Si2AsPCl2 [#12] | ML-DFT (r2SCAN) (remark: without LO-TO splitting) | highest optical phonon frequency at Γ: 588 1/cm
In2GaAlO6 [#33] | ML-DFT (r2SCAN) (remark: without LO-TO splitting) | highest optical phonon frequency at Γ: 784 1/cm
CsDyZnS3 [#63] | ML-r2SCAN+rVV10 (remark: without LO-TO splitting) | highest optical phonon frequency at Γ: 338 1/cm
AuScTe3 [#10] | ML-DFT (r2SCAN) (remark: without LO-TO splitting) | highest optical phonon frequency at Γ: 225 1/cm
ErGa3(BO3)4 [#155] | ML-DFT (r2SCAN) (remark: without LO-TO splitting) | highest optical phonon frequency at Γ: 1331 1/cm
Mg15O16 [P1] | ML-r2SCAN+U (remark: without LO-TO splitting) | highest optical phonon frequency at Γ: 674 1/cm
Na2SnF6 [#136] | ML-DFT (r2SCAN) (remark: without LO-TO splitting) | highest optical phonon frequency at Γ: 590 1/cm
Sm3Ho3Sb8Au3O3 [I-43d] | ML-DFT (r2SCAN) (remark: without LO-TO splitting) | highest optical phonon frequency at Γ: 368 1/cm